{"formula": "Sr₃Hf₃N", "sg": "Fd3̄m", "xc": "ML-r2SCAN+rVV10", "electronic density of states at the Fermi level N(E_F) [per eV per atom]": 0.70}
{"formula": "Ga₁₀Si₂₁As₉", "sg": "P4̄m2", "xc": "ML-r2SCAN", "electronic density of states at the Fermi level N(E_F) [per eV per atom]": 0.113}